A fitted model's guesses.

| crystal | symmetry | case | theory | remark | result |
|---|---|---|---|---|---|
| RhGeTe | Pbca, No. 61 | tellurium-site arsenic, in the growth regime where the defect forms most readily | ML-r2SCAN with HSE06 band edges | further charges may be stable | formation energy with Fermi level in mid gap 0.60 eV |
| Mg(0001) deposited on GaN(11−20) | - | - | ML-r2SCAN+rVV10 | this method failed a lab check | work of separation 1.58 J/m² |
| amorphous Si31.2Ta2.9Mg2.2O47.8N15.9 | - | - | ML-HSE06 | a learned potential made the glass | estimated gap with tail states 3.82 eV |
| HfAl2CaO6 | Pmn2_1, No. 31 | - | ML-r²SCAN | without LO-TO splitting | highest zone-center phonon 794 cm⁻¹ |
| amorphous Zr15.3Hf13.5Zn6.8O64.4 | - | - | ML-r2SCAN with HSE06's shift | a learned potential made the glass; this method failed a lab check | estimated Tauc gap 5.13 eV |
| amorphous In0.6Ta0.4O1.9/GaAs stack | - | - | ML-r2SCAN with hybrid band edges | a learned potential made the glass; this method failed a lab check | electron barrier 0.05 eV |
| stack with a mixed oxide of polonium (50%) and radium (50%) between amorphous SiO2 and amorphous HfO2 | - | - | ML-r²SCAN | a learned potential made the glass; this method failed a lab check; the HfO2 is largely crystalline | threshold shift -1.317 V |
| VCs3Cl7(0 0 1) slab | P4/mbm, No. 127 | from the bulk band edges | ML-r2SCAN+rVV10 | - | ionization energy 5.55 eV |